Machine-learning estimates for real and hypothetical materials:

With ML-r²SCAN+rVV10 with HSE06 band edges, we obtain for the tetragonal SeO2(100)/monoclinic HfSe3(001) interface, fit 2 a VBO (film relative to the substrate) of -3.57 eV.
With ML-r²SCAN+rVV10 with HSE06 band edges, we obtain for Fm-3m LiF(100) on Fm-3m PbSe(100) a VBO (film relative to the substrate) of -5.16 eV.
With ML-r²SCAN+rVV10 with HSE06 band edges, we obtain for the cubic KI(100)/rhombohedral ScCl3(0001) interface a VBO (film relative to the substrate) of 2.96 eV.
Calculations on the monoclinic Bi2Se3O10(100)/cubic SnF3(100) interface with ML-r²SCAN+rVV10 with HSE06 band edges yield a VBO (film relative to the substrate) of -0.93 eV.
Calculations on the orthorhombic ZnO2H2(001)/tetragonal Sr4As2O(001) interface, fit 2 with ML-r²SCAN+rVV10 with HSE06 band edges yield a VBO (film relative to the substrate) of -3.72 eV.
Calculations on the tetragonal TlInTe2(110)/cubic CsF(100) interface with ML-r²SCAN+rVV10 with HSE06 band edges yield a VBO (film relative to the substrate) of 3.67 eV.
Calculations on P63/mmc LiO(10-12) on Fd-3m CoCr2O4(100) with ML-r²SCAN+rVV10 with HSE06 band edges yield a VBO (film relative to the substrate) of -0.48 eV.
Calculations on the cubic ThO2(111)/cubic C(110) interface, fit 2 with ML-r²SCAN+rVV10 with HSE06 band edges yield a VBO (film relative to the substrate) of -1.61 eV.
Calculations on the tetragonal CoF2(100)/cubic ZnSe(110) interface with ML-r²SCAN+rVV10 with HSE06 band edges yield a VBO (film relative to the substrate) of -1.69 eV.
Calculations on the monoclinic As2Se3(010)/YP(110) (F-43m) interface with ML-r²SCAN+rVV10 with HSE06 band edges yield a VBO (film relative to the substrate) of -0.04 eV.
Calculations on the cubic RbCaF3(100)/cubic SrGeO3(100) interface with ML-r²SCAN+rVV10 with HSE06 band edges yield a VBO (film relative to the substrate) of -2.90 eV.
With ML-r²SCAN+rVV10 with HSE06 band edges, we obtain for the cubic CaF2(111)/rhombohedral BaNiF6(11-20) interface a VBO (film relative to the substrate) of 1.08 eV.
With ML-r²SCAN+rVV10 with HSE06 band edges, we obtain for the orthorhombic YAlO3(001)/cubic Ag2O(100) interface a VBO (film relative to the substrate) of -1.17 eV.
Calculations on the hexagonal MoTe2(0001)/orthorhombic LaBO3(101) interface with ML-r²SCAN+rVV10 with HSE06 band edges yield a VBO (film relative to the substrate) of 1.53 eV.
With ML-r²SCAN+rVV10 with HSE06 band edges, we obtain for the cubic RbCaF3(100)/monoclinic BaBiO3(10-1) interface a VBO (film relative to the substrate) of -4.73 eV.
Calculations on Fm-3m NaCl(100) on Pmn21 Cu2HgSiSe4(010) with ML-r²SCAN+rVV10 with HSE06 band edges yield a VBO (film relative to the substrate) of -2.39 eV.